These calculated values have been blurred a little, so none is exact

| crystal | symmetry | system | theory | remark | result |
|---|---|---|---|---|---|
| diamond-cubic Ge | Fd-3m | P on Ge's site next to P on Ge's site | approximate HSE06 | - | binding energy with the Fermi level at mid-gap -1.07 eV |
| monoclinic HfO2 | - | extra Li atom between lattice sites and a single Sr atom replacing Hf side by side | approximate HSE06 | the host may rearrange around Sr_Hf–Li_i(+2); a lower state of Sr_Hf–Li_i(+2) may be missing; the host may rearrange around Sr_Hf(+1) | binding energy (positive if they attract) (Sr_Hf(+1) + Li_i(+1) → Sr_Hf–Li_i(+2)) -0.1 eV |
| quartz-type GeO2 | - | Si_Ge substitutional defect paired with one F atom in place of a host O atom at nearest-neighbour distance | approximate HSE06 | - | complex binding energy, F_O(+1) + Si_Ge(0) → F_O–Si_Ge(+1) 0.19 eV |
| zinc-blende GaSb | F-43m | Ga substituting for Sb next to the Zn_Ga substitutional defect | approximate HSE06 | Ga_Sb(-1) may not be converged | binding energy associated with Ga_Sb(-1) + Zn_Ga(-1) → Ga_Sb–Zn_Ga(-2) -0.26 eV |
| wurtzite GaN | - | nearest-neighbor pair of Ca on the Ga site and a B_Ga substitution | approximate HSE06 | - | equilibrium binding energy at the conduction band's bottom 0.66 eV |
| zinc-blende ZnS | - | V_Zn vacancy beside the Zn vacancy | approximate HSE06 | v_Zn–v_Zn(+1) can rearrange into a lower defect; the host may rearrange around v_Zn–v_Zn(+1); v_Zn–v_Zn can rearrange into a lower defect; the host may rearrange around v_Zn(+1) | complex binding energy for total charge +1 1.45 eV |
| diamond cubic Si | Fd-3m | single N atom replacing Si and Te at a site normally held by Si on neighbouring sites | approximate HSE06 | - | binding energy with pair and constituents neutral 2.35 eV |
| bulk hexagonal BN | - | interstitial H next to the B monovacancy | approximate HSE06 | v_B can rearrange into a lower defect | defect-pair binding energy for v_B(-1) + H_i(-1) → v_B–H_i(-2) 3.74 eV |